Machine-learning estimates, not calculations

ML-estimated r²SCAN+rVV10 run on CaCu5-type ThIr5 (0001)/413 MAX phase AlTi4N3 (0001) interface finished: ideal work of separation = 6.95 J/m2